Properties predicted by machine learning for known or invented materials (not simulated directly):

YTh2C2 (C2, No. 5)
functional: ML-DFT (r2SCAN)
estimated VBM–CBM gap: 0.00 eV